At the ML-DFT-r2SCAN level, Ra2YScNb2Cu2O8 [P21] shows an effective mass of electrons of 0.89 m_e.

According to ML-r2SCAN with HSE06 band edges, the Er_Sc defect in ScN (scandium nitride) [Fm-3m, cubic] (remark: further charges may be stable; 4f levels left out) has a (0/1-) acceptor level above the valence band of 1.57 eV.

According to ML-r2SCAN+rVV10, a-Zr18.6Hf9Al6.9O65.5 (remark: a learned potential made the glass) has a density (d) of 6.25 g/cm^3.

According to ML-RPBE, the (111) facet of SnSr6Gd [Fm-3m, cubic] has an O adsorption energy (RPBE) of -2.81 eV.